Approximate values: calculated results with some random noise added.

Q: What is the approximate r²SCAN+rVV10 with HSE06 band edges hole barrier from the bottom layer into the top layer for a vertical CaI2/InOBr heterostructure of monolayers (remark: this method failed a lab check: barrier for holes)? A: about -1.01 eV.
Method: approximate DFT-r2SCAN; property: segregation energy from bulk Si; structure: tin occupying Ge or Si lattice sites at the interface of Si0.75Ge0.25 on (110)-oriented silicon (incorporated dose: 1.19x10^14 at/cm2) (remark: the alloy is an ordered stand-in); value: -0.06 eV.
Result for Zn on Ga's site next to a vacancy of Ga in zinc-blende GaAs (F-43m) (remark: Zn_Ga–v_Ga can rearrange into a lower defect; v_Ga can rearrange into a lower defect), approximate DFT-HSE06 level, complex binding energy for (Zn_{Ga}-V_{Ga})^4- formed from Zn_{Ga}^- + V_{Ga}^3- (energy cost of separating the pair): about -0.9 eV.
For the dopant segregation energy referenced to the bulk for tin replacing silicon at site 4 (surrounded by 3 Ti and 3 Si) in atomic plane 2 of sample 16 of an amorphous Ti0.50Si0.50 contact on silicon, the approximate HSE06 with spin–orbit coupling value is about -0.6 eV.
As for the CuInS2(110)/Bi2Al4O9(010) interface, the electron barrier from the substrate into the film with approximate r²SCAN+rVV10 with HSE06 band edges comes out at -0.9 eV.
With the approximate DFT-r2SCAN functional, the energy of the lowest-lying structure found with net charge +2 and pair distance 3.85 Å, referenced to the closest pair for a defect pair of germanium replacing aluminum and zirconium replacing aluminum in alpha-Al2O3 works out to about -0.09 eV.
At the approximate HSE06 with spin–orbit coupling level, the electron barrier from the first layer into the second layer for GaSb0.5625As0.4375/GaSb on GaSb(110) is 0.6 eV.
As for a defect pair of lithium replacing gallium and nitrogen replacing oxygen in beta-Ga2O3 (C2/m, No. 12), the charge-state transition level (+/0) referenced to the VBM with approximate PBE0 comes out at 3.08 eV.
